Estimates, from a fitted model

Columns: ML-estimated volume per atom [Å³]; ML-estimated formation enthalpy [eV atom⁻¹]; ML-estimated incompressibility [GPa]; ML-estimated Debye temperature [K]
Hg36Ni8F5: 19.80, -0.22, 63, 126
Cd2Be (No. 139): 16.69, 0.08, 66, 261
PdLi2P2Cl2O4: 16.46, -1.90, 20.7, 265
H2PbC2S2Cl2O2: 17.09, -0.68, 18.5, 196
Cl2Cu3Ge0.02N8PbV1.98: 15.21, -0.14, 55, 292
Sr4Ca3B3O9F5: 13.43, -3.49, 87, 421
Rh2PtMg: 14.37, -0.38, 195, 323
TbRh2.25As0.75B (No. 221): 14.71, -0.88, 173, 330